Surrogate-model predictions

Task: estimate the ML-predicted HSE06 result for the Al_C substitutional defect directly beside the O interstitial in 4H-SiC (remark: shallow levels aren't counted).
Answer: ε(-1/-3) referenced to the valence band edge 3.08 eV

Task: estimate the ML-predicted HSE06 result for Ga on La's site next to Li on La's site in hexagonal La2O3 (remark: shallow levels aren't counted).
Answer: 0/-2 level relative to the VBM 1.4 eV

Task: estimate the ML-HSE06 result for the first-neighbour pair formed by a single Sn atom replacing La and a single Nb atom replacing La in rhombohedral LaAlO3 (remark: shallow levels aren't counted).
Answer: thermodynamic charge transition level (-1/-2) from the valence band 5.07 eV

Q: What does ML-HSE06 give for a nitrogen atom occupying an oxygen site beside lutetium substituting for hafnium in baddeleyite-type HfO2 (remark: shallow levels aren't counted)?
A: The E(+5/+4) − E_VBM is 0.33 eV.

Task: estimate the surrogate HSE06 result for a single Be atom replacing Al as a nearest neighbour of substitutional Zr on the Al site in α-Al2O3 (R-3c) (remark: shallow levels aren't counted).
Answer: position of the +2/+1 level above the VBM 0.49 eV

Q: What does ML-estimated HSE06 give for a nearest-neighbor pair of P at an O site and N in place of one O atom in alpha-quartz SiO2 (remark: shallow levels aren't counted)?
A: The 0/-2 level relative to the VBM is 5.42 eV.

Task: estimate the ML-HSE06 result for F on O's site next to In on Zr's site in monoclinic ZrO2 (remark: shallow levels aren't counted).
Answer: (0/-2) level measured from the valence band maximum 5.01 eV

Q: What does ML-predicted HSE06 give for C in place of one Ga atom paired with Na on the Ga site in wurtzite GaN (remark: shallow levels aren't counted)?
A: The ε(+1/0) referenced to the valence band edge is 0.48 eV.

Task: estimate the estimated HSE06 result for interstitial lithium beside tellurium replacing a silicon atom in diamond cubic Si (Fd-3m) (remark: shallow levels aren't counted).
Answer: thermodynamic charge transition level (+2/+1) from the valence band 0.34 eV

Q: What does ML-HSE06 give for Fe on In's site next to S on P's site in zinc-blende InP (remark: shallow levels aren't counted)?
A: The transition level for +1/0 relative to the VBM is 0.22 eV.

Q: What does ML-estimated HSE06 give for the B_Mg-Cu_i complex in MgO (Fm-3m) (remark: shallow levels aren't counted)?
A: The location of ε(+2/0) above the valence band edge is 4.59 eV.

Q: What does ML-estimated HSE06 give for the nearest-neighbour configuration of F occupying one S site and Cl substituting for S in bulk 2H-WS2 (remark: shallow levels aren't counted)?
A: The transition level above valence band (+2/+1) is 0.26 eV.

Task: estimate the ML-HSE06 result for a Ca_Zr substitution paired with Y on the Zr site in Hf0.5Zr0.5O2 in hafnia's polar orthorhombic form, with Hf and Zr in alternate (001) planes (remark: shallow levels aren't counted).
Answer: transition level above valence band (+1/0) 0.61 eV

Task: estimate the ML-predicted HSE06 result for Al at a Ti site paired with Ge on the Ti site in anatase TiO2 (remark: shallow levels aren't counted).
Answer: ε(+1/0) referenced to the valence band edge 0.73 eV

Task: estimate the ML-estimated HSE06 result for Sr at a site normally held by In with the S-on-O substitution as its nearest neighbour in bixbyite In2O3 (remark: shallow levels aren't counted).
Answer: transition level above valence band (+1/-1) 2.08 eV

Task: estimate the ML-predicted HSE06 result for S on F's site next to Si on F's site in fluorite CaF2 (remark: shallow levels aren't counted).
Answer: (+1/0) level measured from the valence band maximum 4.86 eV

Task: estimate the ML-predicted HSE06 result for an interstitial F atom paired with interstitial Li at nearest-neighbour distance in bromellite (BeO) (remark: shallow levels aren't counted).
Answer: location of ε(0/-2) above the valence band edge 8.21 eV

Q: What does ML-estimated HSE06 give for the Li_Ga-O_i complex in monoclinic Ga2O3 (remark: shallow levels aren't counted)?
A: The 0/-1 level, VBM-referenced is 1.85 eV.

Q: What does ML-estimated HSE06 give for P on the Al site paired with Y on the Al site in wurtzite AlN (remark: shallow levels aren't counted)?
A: The transition level above valence band (+2/0) is 3.79 eV.

Task: estimate the ML-estimated HSE06 result for Be on Sn's site next to Si on Sn's site in rutile SnO2 (P42/mnm) (remark: shallow levels aren't counted).
Answer: transition level above valence band (+1/0) 0.71 eV

Q: What does ML-HSE06 give for the C_O-Sn_Zn complex in wurtzite ZnO (remark: shallow levels aren't counted)?
A: The ε(+2/+1) − E_V is 0.73 eV.

Q: What does surrogate HSE06 give for titanium on the germanium site beside a Be_Ge substitution in rutile GeO2 (remark: shallow levels aren't counted)?
A: The transition level above valence band (0/-1) is 0.89 eV.

Task: estimate the ML-estimated HSE06 result for the first-neighbour pair formed by substitutional B on the Ge site and Be at an interstitial site in germanium (remark: shallow levels aren't counted).
Answer: transition level above valence band (+1/-1) 0.56 eV

Task: estimate the ML-predicted HSE06 result for the Cu_Ga-Zr_Ga pair in zinc-blende GaAs (remark: shallow levels aren't counted).
Answer: 0/-1 level, VBM-referenced 0.23 eV